These calculated values have been blurred a little, so none is exact

{"formula": "beta-Ga2O3", "sg": "C2/m", "case": "S in place of one O atom next to a missing O atom", "xc": "approximate HSE06", "binding energy in the neutral charge state [eV]": -0.43}
{"formula": "tetragonal SnO", "case": "Ga_Sn substitution paired with Na substituting for Sn", "xc": "approximate HSE06", "binding energy (positive if they attract) (Ga_Sn(-1) + Na_Sn(-1) → Ga_Sn–Na_Sn(-2)) [eV]": 0.33}
{"formula": "α-Al2O3", "case": "1NN complex of the Zr_Al substitutional defect with Ca at a site normally held by Al", "xc": "approximate HSE06", "binding energy (positive if they attract) (Ca_Al(-1) + Zr_Al(-1) → Ca_Al–Zr_Al(-2)) [eV]": 0.17}
{"formula": "diamond-cubic Ge", "sg": "Fd-3m", "case": "F interstitial with a single In atom replacing Ge as its nearest neighbour", "xc": "approximate HSE06", "binding energy of the -2 complex [eV]": -0.02}
{"formula": "m-HfO2", "case": "tungsten on the hafnium site paired with yttrium in place of one hafnium atom", "xc": "approximate HSE06", "pair binding energy at total charge -2 [eV]": -0.59}
{"formula": "quartz (SiO2)", "sg": "P3221", "case": "substitutional tin on the silicon sublattice beside magnesium in place of one silicon atom", "xc": "approximate HSE06", "remark": "the host may rearrange around Mg_Si–Sn_Si(+2); the host may rearrange around Mg_Si(+1); a lower state of Mg_Si(+1) may be missing", "binding energy (positive if they attract) (Mg_Si(+1) + Sn_Si(0) + h⁺ → Mg_Si–Sn_Si(+2)) [eV]": 1.14}
{"formula": "diamond cubic Si", "sg": "Fd-3m", "case": "Bi_Si-N_i complex", "xc": "approximate HSE06", "binding energy of the pair in charge state 0 [eV]": 1.04}
{"formula": "cubic Sc2O3", "case": "N on O's site next to Si on Sc's site", "xc": "approximate HSE06", "binding energy of the complex formed via N_O(+3) + Si_Sc(+1) → N_O–Si_Sc(+4) [eV]": 1.08}
{"formula": "wurtzite GaN", "case": "B at a Ga site paired with a N_i interstitial", "xc": "approximate HSE06", "binding energy for E_F pinned at the conduction band's bottom [eV]": 1.54}
{"formula": "C", "sg": "Fd-3m", "case": "1NN complex of substitutional Al on the C site with P at a site normally held by C", "xc": "approximate HSE06", "charge-conserving binding energy for Al_C(-1) + P_C(+1) → Al_C–P_C(0) [eV]": -0.32}
{"formula": "sinoite (Si2N2O)", "case": "1NN complex of the C_N substitutional defect with one B atom in place of a host Si atom", "xc": "approximate HSE06", "remark": "B_Si–C_N can rearrange into a lower defect", "neutral complex dissociation energy [eV]": 0.57}
{"formula": "β-Si3N4", "case": "phosphorus in place of one silicon atom beside a C_N substitution", "xc": "approximate HSE06", "association energy for C_N(-1) + P_Si(-1) → C_N–P_Si(-2) [eV]": -0.31}
{"formula": "crystalline InGaZnO4, with Ga and Zn ordered in rows", "case": "W on In's site next to interstitial H", "xc": "approximate HSE06", "remark": "W_In–H_i(+4) may not be converged; W_In(+3) may not be converged", "binding energy evaluated at the valence band's top [eV]": -0.94}
{"formula": "zinc-blende GaP", "sg": "F-43m", "case": "complex of Zn substituting for Ga and a vacant P site", "xc": "approximate HSE06", "remark": "v_P can rearrange into a lower defect", "reaction energy gain for Zn_Ga(-1) + v_P(+1) → Zn_Ga–v_P(0) [eV]": 0.9}
{"formula": "wurtzite ZnO", "case": "In on Zn's site next to a vacancy of O", "xc": "approximate HSE06", "complex binding energy for total charge +3 [eV]": -1.18}
{"formula": "wurtzite AlN", "case": "Y atom occupying an Al site beside Si substituting for Al", "xc": "approximate HSE06", "defect-pair binding energy for Si_Al(+1) + Y_Al(0) + e⁻ → Si_Al–Y_Al(0) [eV]": 0.5}
{"formula": "rhombohedral LaAlO3", "case": "1NN complex of N substituting for O with N on the O sublattice", "xc": "approximate HSE06", "remark": "the host may rearrange around N_O(+2)", "energy gain upon N_O(0) + N_O(+2) → N_O–N_O(+2) [eV]": 2.87}
{"formula": "cubic CdTe", "case": "V_Te vacancy beside Ag replacing a Cd atom", "xc": "approximate HSE06", "binding energy of the neutral pair [eV]": 1.36}
{"formula": "HfZrO4", "sg": "Pc", "case": "Al_Hf-La_Zr complex, an ordered alloy", "xc": "approximate HSE06", "remark": "Al_Hf–La_Zr can rearrange into a lower defect", "binding energy (positive if they attract) (Al_Hf(-1) + La_Zr(-1) → Al_Hf–La_Zr(-2)) [eV]": 0.18}
{"formula": "cuprite (Cu2O)", "case": "single Zn atom replacing Cu directly beside the Cu vacancy", "xc": "approximate HSE06", "stabilization energy of the pair in Zn_Cu(+1) + v_Cu(-1) → Zn_Cu–v_Cu(0) [eV]": 1.63}
{"formula": "c-In2O3", "case": "Mg on In's site next to N on O's site", "xc": "approximate HSE06", "defect-pair binding energy for Mg_In(-1) + N_O(0) → Mg_In–N_O(-1) [eV]": -0.04}
{"formula": "zinc-blende BN", "case": "C on B's site next to a vacancy of B", "xc": "approximate HSE06", "remark": "v_B(-3) may not be converged", "complex binding energy for total charge -2 [eV]": 2.44}
{"formula": "rutile SnO2", "sg": "P42/mnm", "case": "In_Sn-Zn_Sn complex", "xc": "approximate HSE06", "energy lowering upon pairing, In_Sn(-1) + Zn_Sn(-2) → In_Sn–Zn_Sn(-3) [eV]": -1.08}
{"formula": "4H-SiC", "case": "Al substituting for Si paired with an O_i interstitial", "xc": "approximate HSE06", "binding energy (attraction positive) for Al_Si(-1) + O_i(-2) → Al_Si–O_i(-3) [eV]": -0.79}
{"formula": "bulk 2H-MoS2", "case": "Nb on Mo's site next to interstitial H", "xc": "approximate HSE06", "binding energy (positive if they attract) (Nb_Mo(-1) + H_i(+1) → Nb_Mo–H_i(0)) [eV]": 0.26}
{"formula": "hexagonal La2O3", "sg": "P-3m1", "case": "F on O's site next to Sr on La's site", "xc": "approximate HSE06", "binding energy of the complex formed via F_O(+1) + Sr_La(0) → F_O–Sr_La(+1) [eV]": 0.27}
{"formula": "rock-salt MgO", "case": "vacancy of Mg next to interstitial H", "xc": "approximate HSE06", "binding energy (positive if they attract) (v_Mg(-1) + H_i(+1) → v_Mg–H_i(0)) [eV]": 2.16}
{"formula": "monoclinic ZrO2", "case": "tantalum substituting for zirconium paired with the zirconium vacancy", "xc": "approximate HSE06", "remark": "the host may rearrange around Ta_Zr–v_Zr(+1); the host may rearrange around v_Zr(0); v_Zr can rearrange into a lower defect", "stabilization energy of the pair in Ta_Zr(+1) + v_Zr(0) → Ta_Zr–v_Zr(+1) [eV]": 0.32}
{"formula": "HfSiO4", "sg": "I41/amd", "case": "substitutional P on the Si sublattice paired with a vacant Hf site", "xc": "approximate HSE06", "remark": "P_Si–v_Hf can rearrange into a lower defect", "binding energy (positive if they attract) (between neutral defects) [eV]": 6.12}
{"formula": "anatase TiO2", "sg": "I41/amd", "case": "nearest-neighbor pair of a H atom at an interstitial site and an Y atom occupying a Ti site", "xc": "approximate HSE06", "E_B (neutral) [eV]": 3.19}